ML estimates for possibly hypothetical materials

ML-DFT-r2SCAN run on Co1 Ga2 Mn1 (space group P21/c) finished: DOS at the Fermi level = 0.339 per eV per atom
ML-DFT-r2SCAN run on Zn4Zr3TiO12 (space group P-1) finished: energy difference between the first and second conduction bands = 0.08 eV
ML-DFT-r2SCAN run on Ba2 N3 Ta1 (space group Cmce) finished: average sound velocity = 2.38 km s⁻¹
ML-DFT-r2SCAN run on B8 Ti3 Y14 Zn1 (space group P63/mmc) finished: spectral width of the indefinite-permittivity range = 0.000 eV
ML-DFT-r2SCAN run on ZrCo3B (space group Pm-3m) finished: mean atomic volume = 11.5 Å³ per atom
ML-r2SCAN+rVV10 run on Cr1 Na2 Pd1 Se4 (space group Fddd) finished: Fermi-level spin polarization = 80 %
ML-r2SCAN+rVV10 run on film of KErS2 (10-11) on hexagonal MoS2 (0001) finished: interface dipole potential = -0.69 eV
ML-r2SCAN+rVV10 run on Cl4 H2 Np1 Tl2 (space group C2/m) finished: net spin moment = 0.070 μB/atom
ML-r2SCAN+rVV10 run on As4 Sn1 Te7 (space group P-3m1) finished: estimated direct gap Eg^dir = 0.28 eV
ML-DFT-r2SCAN run on Cd1 Li2 S2 Si1 Te2 (space group C2) finished: average sound velocity = 2.26 km s⁻¹
ML-DFT-r2SCAN run on Ca2 La1 P2 Pt8 Si2 (space group P3) finished: elastic modulus c33 = 206 GPa
ML-r2SCAN+D4 run on Po4 Te1 Zr1 (space group Cmcm) finished: DOS at the Fermi level = 0.134 per eV per atom